According to ML-r²SCAN+rVV10, SnIn8Mg2Se3S13 (space group R3m, No. 160) has a Young's modulus of 66 GPa.
At the ML-r²SCAN level, CrSc2IO8 (space group Cmmm, No. 65) (T/K = 300) shows a lattice thermal conductivity (c) of 21.6 W/(m K).